Calculated results with some random noise added

Q: What does approximate r2SCAN give for the Au interstitial in charge state -1 in Y3Al5O12 in Ia-3d (garnet) (remark: r2SCAN's barrier changed by +0.37 eV from the smaller supercell to the larger, so it may not be converged in the cell's size; In r2SCAN a form with the displaced host atom further from the guest, or the host further rearranged, lies up to 0.9 eV below the lowest compact form)?
A: The kinetic barrier to long-range diffusion (in all three dimensions) is 0.84 eV.

Q: What does approximate HSE06 give for substitutional Zn on the Ga site as a nearest neighbour of a single Zn atom replacing Ga in zinc-blende GaSb in F-43m?
A: The complex binding energy, Zn_Ga(-1) + Zn_Ga(-1) → Zn_Ga–Zn_Ga(-2) is 0.21 eV.